Predictions of a model fitted to DFT for known or invented materials

formula & symmetry & case & method & remark & result \\
\hline
Y3In3Si3S7 & P63/mmc & - & ML-DFT-HSE06 & - & estimated band gap 1.0 eV \\
Ac$_{16}$Al$_8$AsN$_{23}$ & P2, monoclinic & - & ML-r2SCAN+rVV10 & - & shear modulus 55 GPa \\
Cu$_{10}$Sb$_3$As$_3$O$_{24}$F$_2$ & Pccn, orthorhombic & - & ML-DFT-HSE06 & - & electronic permittivity 3.7 \\
ordered BeSiAs$_{0.5}$P$_{1.5}$ & C2, monoclinic & $\mathrm{H_{i}}$ center, at the chemical potential limit most favorable to the defect & ML-r2SCAN with HSE06 band edges & further charges may be stable & formation energy with Fermi level in mid gap 1.9 eV \\
N$_2$Mg$_4$O$_9$(100) slab & Pbam, orthorhombic & from the bulk band edges & ML-DFT-r2SCAN & - & ionization energy 7.1 eV \\
SrCuScS$_3$ & C2/m, monoclinic & - & ML-r2SCAN+rVV10 & - & mean linear thermal expansion at 300 K 14 ppm/K \\
Si (110) covered by Fe$_3$Si, with interfacial In & - & - & ML-r2SCAN with HSE06 band edges & this method failed a lab check & electron barrier 0.4 eV \\
V$_2$CoC & P6$_3$/mmc, hexagonal & - & ML-DFT-r2SCAN & - & phonon-limited resistivity at 300 K 54 μΩ cm \\
Y$_3$C$_2$(0001) slab & R$\bar{3}$m, rhombohedral & - & ML-r2SCAN+D4 & - & surface energy 0.6 J/m2 \\
C$_5$RuPt$_4$ & P4/mmm, tetragonal & - & ML-DFT-r2SCAN & - & plasma frequency 5.7 eV \\
Ca$_2$Si & Pnma, orthorhombic & $\mathrm{La_{Ca}}$ center, at the chemical potential limit most favorable to the defect & ML-r2SCAN with HSE06 band edges & further charges may be stable & formation energy with Fermi level in mid gap 0.0 eV \\
Si0.375Ge0.53125Sn0.09375/Si0.09375Ge0.90625 on Zn0.1875Mg0.8125S(001) & - & - & ML-HSE06+SOC & this method failed a lab check & electron barrier from the first layer into the second 0.1 eV \\
Be$_3$NiIn & Pm$\bar{3}$m, cubic & - & ML-DFT-r2SCAN & - & estimated band gap 0.0 eV \\
Hf & P63/mmc & dilute Pt solute & ML-DFT-r2SCAN & - & heat of solution from its element -1.0 eV \\
V$_{11}$PtN$_{11}$ & P4/mmm, tetragonal & - & ML-DFT-r2SCAN & - & shear modulus 184 GPa \\
KAu$_3$Hf$_2$O$_6$ & C2/m, monoclinic & - & ML-DFT-r2SCAN & - & electronic permittivity 5.5 \\
ordered AgCd$_{0.25}$Zn$_{1.75}$InO$_4$ & I$\bar{4}$, tetragonal & - & ML-HSEsol & - & energy of formation -1.2 eV/atom \\
Ba$_2$V$_2$O$_7$ & C2/m, monoclinic & $\mathrm{Va_{O}}$ center & ML-DD-RSH-CAM & further charges may be stable & transition level above valence band (+1/0) 5.6 eV \\
glassy Ge$_{14}$Sb$_9$S$_{74}$Se$_3$ & - & - & ML-r2SCAN+rVV10 & a learned potential made the glass & density 2.8 g/cm³ \\
glassy 57.1SrO-25.7Ta$_2$O$_5$-17.1Al$_2$O$_3$ (mol%) & - & - & ML-r2SCAN+rVV10 & a learned potential made the glass & Young's modulus 74 GPa \\
interface between Al$_3$Sc (111) and W-terminated WC (0001) & - & - & ML-r2SCAN+rVV10 & this method failed a lab check & work of separation 4.0 J/m² \\
Co on AlN(000-1) & - & - & ML-r2SCAN with HSE06 band edges & this method failed a lab check & electron barrier 3.0 eV \\
Cmc21 BaZnF4(010) on P3221 SiO2(10-11), fit 2 & - & - & ML-r2SCAN+rVV10 with HSE06 band edges & - & valence offset (film less substrate) -0.1 eV \\
CaGd$_2$Nb$_2$WO$_{10}$ & P2/c, monoclinic & - & ML-r2SCAN, without spin-orbit coupling, over all directions & - & mean electron mass 5 m_e \\